Learned estimates of DFT results for possibly hypothetical materials

amorphous SiO2/HfO2 with an oxide layer of 75% In and 25% Eu was studied in ML-r2SCAN (remark: a learned potential made the glass; this method failed a lab check; the HfO2 is largely crystalline), where its threshold voltage shift equals -0.225 V.